Output of a DFT surrogate for known or invented materials

With ML-r2SCAN, we obtain for Gd2Sr2O5 (Pnma) a static ε_r of 15.5. Calculations on a neutral Ni vacancy in Sn7Ni16GaCe4 (P-43m) (Ni-rich) with ML-r2SCAN yield a defect formation energy of 0.01 eV. Calculations on AlGaN2(000-1) contacted by Y3Au2 with ML-r²SCAN with HSE06 band edges (remark: this method failed a lab check) yield a Schottky barrier Φ_n of 1.75 eV. Calculations on LuInCuO4 (Imma) with ML-r²SCAN+U yield a modulus of rigidity (G) of 53 GPa. Calculations on Sn4Mg12Cs4Te15S4 (C2/m) with ML-r²SCAN+rVV10 yield a modulus of rigidity (G) of 10.7 GPa. Calculations on Cs2Hg2F7 (P-1) with ML-r2SCAN yield an orientation-averaged linear expansion coefficient α(300 K) of 26.2 ppm/K. With ML-r²SCAN+U+rVV10, we obtain for CoBiTlBr6 (P312) an effective mass of holes of 1.32 m_e. With ML-r²SCAN+rVV10, we obtain for amorphous Hf74Al21Ta5 oxide (remark: a learned potential made the glass) a formation energy per atom of -3.60 eV/atom. Calculations on Pd2Rh2Ge (R-3m) with ML-r2SCAN yield a resistivity ρ at 300 K of 15.7 uOhm cm. Calculations on the SrHfO3/Ca0.5Ba0.5HfO3 heterojunction, strained to KTaO3 (001) with an ML model of a dielectric-dependent hybrid + SOC (remark: this method failed a lab check) yield a conduction band offset of Ba0.5Ca0.5HfO3 with respect to SrHfO3 of -0.34 eV. With ML-r²SCAN+rVV10, we obtain for Ru(0001) in contact with HfSiO4(101) (zircon structure) (remark: this method failed a lab check) an interfacial work of separation of 1.39 J/m^2. With ML-r2SCAN, we obtain for Al8Cr4Ba(101) surface (I4/mmm) a surface energy σ of 1.29 J/m^2. With ML-r²SCAN+rVV10, we obtain for melt-quenched amorphous In–Al–As–Se (8 at.% In, 7 at.% Al, 8 at.% As and 77 at.% Se) (remark: a learned potential made the glass) a Young modulus of 18.2 GPa. Calculations on β-Al0.25In0.25Ga1.5O3/β-Al0.75Ga1.25O3 on β-Al0.75In0.25GaO3(001) with an ML model of a dielectric-dependent hybrid + SOC (remark: this method failed a lab check) yield a valence band offset of β-Al0.25In0.25Ga1.5O3 with respect to β-Al0.75Ga1.25O3 of 0.06 eV. Calculations on Dy2Sc3Al6In3O21 (R-3) with ML-r2SCAN (remark: without LO-TO splitting) yield a highest optical phonon frequency at Γ of 785 cm⁻¹. Calculations on tribarium phosphate (R-3m) with ML-r2SCAN yield an orientation-averaged linear expansion coefficient α(300 K) of 15.1 ppm/K.